Surrogate-model predictions for materials that may not exist (not calculations)

According to ML-r2SCAN+rVV10, amorphous Ta90Fe10 oxide (remark: a learned potential made the glass) has a mass density of 7.41 g/cm3. According to ML-r2SCAN+rVV10, amorphous 62.6In₂O₃-37.4SrO (mol%) (remark: a learned potential made the glass) has a mass density of 6.26 g/cm3. At the ML-r2SCAN+rVV10 level, amorphous 70.9SiO₂–15.9ZrO₂–5.8B₂O₃–7.4CaO (mol%) (remark: a learned potential made the glass) shows a mass density of 2.68 g/cm3. At the ML-r2SCAN+rVV10 level, amorphous 82.4SrO–11.8Bi₂O₃–5.9In₂O₃ (mol%) (remark: a learned potential made the glass) shows a mass density of 5.56 g/cm3.